| Crystal | Space group | Method | Remark | Result |
|---|---|---|---|---|
| Zr2PdNi | P21/m | ML-r2SCAN meta-GGA | - | Drude plasma frequency calculated with r2SCAN 3.22 eV |
| C3H3POTe2 | P21/c, No. 14 | ML-r2SCAN+rVV10 | - | ΔH_f -0.17 eV atom⁻¹ |
| Rb3Ta4V3Te7O40 | P312 | ML-r2SCAN meta-GGA | - | effective hole mass 7.7 mₑ |
| AuMo on amorphous Al2O3 | - | ML-r2SCAN meta-GGA | a learned potential made the glass | work of separation with slabs frozen at the interface geometry 0.87 J/m^2 |